Machine-learning estimates, not calculations

CuGaSe2(110) (I-42d) on an AlSb(110) (F-43m) substrate was studied in estimated r2SCAN+rVV10, where its work of separation equals 0.51 J/m^2.

Within estimated r2SCAN+rVV10, Pm-3m Ni3Si(110) on Pnma BaBr2(100) (remark: this method failed a lab check: work of separation) is found to have a work of separation of 1.01 J/m^2.

Within estimated r2SCAN+rVV10, Au(110) (Fm-3m) on a Ti6O(10-10) (P-31c) substrate is found to have a work of separation of 4.66 J/m^2.

Nb(110) (Im-3m) on a ZnSe(110) (F-43m) substrate was studied in estimated r2SCAN+rVV10 (remark: this method failed a lab check: work of separation), where its work of separation equals 2.11 J/m^2.

Within estimated r2SCAN+rVV10, P63/mmc NbSe2(0001) on P63mc InN(10-10) (remark: this method failed a lab check: work of separation) is found to have a work of separation of 0.83 J/m^2.

Within estimated r2SCAN+rVV10, NbAs(001) (I4_1md) on a Ni2Si(101) (Pnma) substrate is found to have a work of separation of 4.47 J/m^2.

Within estimated r2SCAN+rVV10, Ag3AsS4(010) (Pmn2_1) on a TeO2(110) (P4_12_12) substrate is found to have a work of separation of 0.38 J/m^2.

CuAl(001) (C2/m) on a Sn(110) (I4_1/amd) substrate was studied in estimated r2SCAN+rVV10, where its work of separation equals 1.93 J/m^2.

Within estimated r2SCAN+rVV10, WC(11-20) (P-6m2) on a NdRhO3(001) (Pnma) substrate (remark: this method failed a lab check: work of separation) is found to have a work of separation of 3.36 J/m^2.

BaPd(010) (Cmcm) on a PdCoO2(01-12) (R-3m) substrate was studied in estimated r2SCAN+rVV10, where its work of separation equals 1.51 J/m^2.

In(001) (I4/mmm) on a Ba2PCl(0001) (R-3m) substrate was studied in estimated r2SCAN+rVV10 (remark: this method failed a lab check: work of separation), where its work of separation equals 0.35 J/m^2.

Within estimated r2SCAN+rVV10, P63/mmc Tb(10-10) on Im-3m Mo(110) is found to have a work of separation of 3.37 J/m^2.

HoRh(110) (Pm-3m) on a SrPd2(110) (Fd-3m) substrate was studied in estimated r2SCAN+rVV10, where its work of separation equals 2.61 J/m^2.

Within estimated r2SCAN+rVV10, Cmcm ScSi(001) on P-31m Ta2N(10-10) is found to have a work of separation of 3.17 J/m^2.

Within estimated r2SCAN+rVV10, Mg(0001)/LiGaO2(100) (remark: this method failed a lab check: a work of adhesion's change between two substrates) is found to have a work of separation of 1.59 J/m^2.

Within estimated r2SCAN+rVV10, Fm-3m LaS(100) on R-3m CuFeO2(01-12) (remark: this method failed a lab check: work of separation) is found to have a work of separation of 1.17 J/m^2.